A fitted model's guesses for real and hypothetical materials (not simulated directly):

crystal & space group & system & method & remark & result \\
\hline
two-layer Sb2Se & - & - & ML-r²SCAN+rVV10 & this method failed a lab check & separation energy per unit area 0.390 J/m2 \\
NiAs2S4 & C2/m & neutral S vacancy, S-rich & ML-r2SCAN meta-GGA & - & E_f 1.20 eV \\
Se3Tl2Zr & P21/m & (001)-oriented surface & ML-r²SCAN+rVV10 & - & surface formation energy 0.24 J/m2 \\
B2FeIrO6 & R-3 & (21-34)-oriented surface, from the bulk band edges & ML-HSE06 hybrid DFT & - & E_vac − E_VBM 7.00 eV \\
Hf3TaC4 & C2/m & - & ML-r2SCAN meta-GGA & - & formation energy -1.02 eV per atom \\
GaNb2Rh & Pmmm & (010)-oriented surface & ML-r2SCAN meta-GGA & - & surface formation energy 2.17 J/m2 \\
non-crystalline Co0.62Fe0.25Mo0.13 & - & - & ML-r2SCAN meta-GGA & a learned potential made the glass & per-atom formation energy 0.16 eV per atom \\
Mo2PS2 & P63/mmc & - & ML-r²SCAN, quasi-harmonic to first order & - & direction-averaged linear expansion coefficient αL(300 K) computed with the r2SCAN functional 8.2 ×10⁻⁶ K⁻¹ \\
Fm-3m ZrC(100) on 4H SiC(0001)A & - & - & ML-r²SCAN+rVV10 with HSE06 band edges & this method failed a lab check & electron injection barrier 1.87 eV \\
cesium tantalate & P4mm & - & ML-r2SCAN meta-GGA & - & ε_elec from r2SCAN 3.88 \\
AgSrPO4 & P63 & - & ML-r2SCAN meta-GGA & - & G-modulus 30.3 GPa \\
C4MoTi3 & I4/mmm & - & ML-r2SCAN meta-GGA & - & Drude plasma frequency 4.81 eV \\
AsGeSi & Cmmm & (151)-oriented surface & ML-r2SCAN meta-GGA & - & surface formation energy 0.52 J/m2 \\
Al0.4Y0.41Si0.14Ti0.05O1.6 glass & - & - & ML-r2SCAN meta-GGA & a learned potential made the glass & ΔE_form -3.40 eV per atom \\
Pd(111)/monolayer BiOBr junction & - & - & ML-r²SCAN+rVV10 with HSE06 band edges & this method failed a lab check & electron injection barrier -0.18 eV \\
face-centered tetragonal indium & - & isolated Sb impurity & ML-r2SCAN meta-GGA & - & heat of solution ΔH_sol from the pure element 0.38 eV \\
silver antimony sulfide & P21/c & - & ML-HSE06 hybrid DFT & - & electronic dielectric constant 8.6 \\
chalcopyrite lithium aluminum telluride & - & point defect Mg_Al & ML-DD-RSH-CAM & further charges may be stable & ε(−1/0) − Ev 0.53 eV \\
AlBa & Pnma & - & ML-PBEsol with spin–orbit coupling & - & electrical resistivity at 300 K 126 micro-ohm cm \\
IrLi4Pt2 & R-3m & - & ML-r²SCAN, quasi-harmonic to first order & - & direction-averaged linear expansion coefficient αL(300 K) computed with the r2SCAN functional 18.5 ×10⁻⁶ K⁻¹ \\
largely disordered IrTa gate electrode on a-HfO2, interfacial oxygen 7 nm⁻² & - & - & ML-r2SCAN meta-GGA & a learned potential made the glass; this method failed a lab check & EWF 4.63 eV \\
Zr3N4 & I-43d & (110) surface & ML-r2SCAN meta-GGA & - & E_vac − E_VBM 3.82 eV \\
HfGe2 on top of ZnSe(110) & - & - & ML-r2SCAN meta-GGA & - & energy per unit interface area 0.24 J/m2 \\
AlAs0.5P0.5/In0.3125Al0.6875As0.25P0.75 on GaAs(110) & - & - & ML-HSE06 with spin–orbit coupling & this method failed a lab check & conduction band offset of In0.3125Al0.6875As0.25P0.75 with respect to AlAs0.5P0.5 0.11 eV \\
AuCoNa4O5 & Cmcm & - & ML-HSE06 hybrid DFT & - & electronic dielectric constant 3.47 \\
In solute in Mo at 500 K & - & - & ML-r2SCAN meta-GGA & - & grain boundary segregation free energy -0.95 eV \\
CsKO & I4/mmm & point defect N_O & ML-r²SCAN+rVV10 with HSE06 band edges & further charges may be stable & ε(−1/0) − Ev 2.54 eV \\
NbC(100)/monolayer GaS junction & - & - & ML-r²SCAN+rVV10 with HSE06 band edges & this method failed a lab check & electron injection barrier 0.29 eV \\
Sr3SiO & Pnma & P on Si's site & ML-r²SCAN with HSE06 band edges & further charges may be stable & ε(0/+1) − Ev 0.70 eV \\
AlCuP2S6 & Amm2 & temperature: 300 & ML-r²SCAN+rVV10 & - & mean κ_lat at 300 K with no phonon–isotope scattering (r2SCAN phonon BTE) 4.3 W m⁻¹ K⁻¹ \\
Ta2C(0001) [P-3m1] on a B4C(010) [Cm] substrate & - & - & ML-r²SCAN+rVV10 with HSE06 band edges & this method failed a lab check & electron injection barrier 2.35 eV \\
amorphous As29Si3Se68 & - & - & ML-r²SCAN+D3 & a learned potential made the glass & predicted band gap (tail states excluded) 1.70 eV \\